GaSeBr (Pmn2$_1$, orthorhombic) | ML-HSE06 | estimated E$_{gap}$: 3.32 eV
W2Ti3V(PO4)6 (P-1) | ML-r2SCAN+U | electron band mass: 23.3 m₀